Values estimated by a neural network for known or invented materials (not simulated directly)

1. melt-quenched amorphous Sn<sub>27</sub>Al<sub>4.5</sub>Y<sub>3.1</sub>O<sub>65.4</sub>: ML-r²SCAN+rVV10 (remark: a learned potential made the glass) mass density (ρ) 6.16 g/cm3
2. amorphous Mg53La25Zn22 oxide: ML-r²SCAN+rVV10 (remark: a learned potential made the glass) mass density (ρ) 4.67 g/cm3
3. melt-quenched amorphous germanium-silicon-arsenic-selenium (13 at.% Ge, 32 at.% Si, 16 at.% As and 39 at.% Se): ML-r²SCAN+rVV10 (remark: a learned potential made the glass) mass density (ρ) 3.80 g/cm3
4. melt-quenched amorphous Hf<sub>27.2</sub>Si<sub>10.6</sub>O<sub>35.5</sub>N<sub>26.7</sub>: ML-r²SCAN+rVV10 (remark: a learned potential made the glass) mass density (ρ) 8.15 g/cm3
5. melt-quenched amorphous germanium-selenium-sulfur (15 at.% Ge, 28 at.% Se and 57 at.% S): ML-r²SCAN+rVV10 (remark: a learned potential made the glass) mass density (ρ) 2.95 g/cm3
6. melt-quenched amorphous Si<sub>32.2</sub>La<sub>7.1</sub>O<sub>32.2</sub>N<sub>28.5</sub>: ML-r²SCAN+rVV10 (remark: a learned potential made the glass) mass density (ρ) 3.59 g/cm3
7. amorphous Sb5Te66Se29: ML-r²SCAN+rVV10 (remark: a learned potential made the glass) mass density (ρ) 5.46 g/cm3
8. melt-quenched amorphous Sn<sub>22</sub>Zn<sub>8.3</sub>Si<sub>5.8</sub>O<sub>63.9</sub>: ML-r²SCAN+rVV10 (remark: a learned potential made the glass) mass density (ρ) 5.73 g/cm3
9. amorphous Fe73Ge17Si10 oxide: ML-r²SCAN+rVV10 (remark: a learned potential made the glass) mass density (ρ) 4.58 g/cm3
10. melt-quenched amorphous Ga<sub>21.3</sub>W<sub>7.6</sub>Ge<sub>5.5</sub>O<sub>65.6</sub>: ML-r²SCAN+rVV10 (remark: a learned potential made the glass) mass density (ρ) 5.13 g/cm3
11. melt-quenched amorphous B<sub>32.3</sub>La<sub>3.9</sub>Si<sub>3.1</sub>O<sub>60.6</sub>: ML-r²SCAN+rVV10 (remark: a learned potential made the glass) mass density (ρ) 2.61 g/cm3
12. melt-quenched amorphous Zr<sub>15.8</sub>Hf<sub>9.3</sub>Ta<sub>7.1</sub>O<sub>67.8</sub>: ML-r²SCAN+rVV10 (remark: a learned potential made the glass) mass density (ρ) 7.26 g/cm3
13. melt-quenched amorphous Sn<sub>21.5</sub>Zn<sub>10.2</sub>Al<sub>6</sub>O<sub>62.3</sub>: ML-r²SCAN+rVV10 (remark: a learned potential made the glass) mass density (ρ) 5.97 g/cm3
14. amorphous Ta72Fe24Hf4 oxide: ML-r²SCAN+rVV10 (remark: a learned potential made the glass) mass density (ρ) 7.32 g/cm3
15. amorphous Ge22Sb10S48Se20: ML-r²SCAN+rVV10 (remark: a learned potential made the glass) mass density (ρ) 3.39 g/cm3
16. melt-quenched amorphous Si<sub>24.8</sub>Zn<sub>6.4</sub>Zr<sub>4.3</sub>O<sub>64.5</sub>: ML-r²SCAN+rVV10 (remark: a learned potential made the glass) mass density (ρ) 2.95 g/cm3